Surrogate-model predictions

1. baddeleyite (ZrO2), complex of Y at a Zr site and interstitial Na: estimated HSE06 neutral binding energy 4.93 eV
2. diamond cubic Si (Fd-3m), nearest-neighbour configuration of N at an interstitial site and an extra Co atom between lattice sites: ML-predicted HSE06 pair binding energy at total charge 0 1.56 eV
3. 4H-SiC, Mg_C-N_C pair: surrogate HSE06 defect-pair binding energy for Mg_C(-2) + N_C(+1) → Mg_C–N_C(-1) 1.31 eV
4. wurtzite GaN, V_Ga vacancy beside In at a Ga site: ML-estimated HSE06 complex binding energy for total charge +1 0.08 eV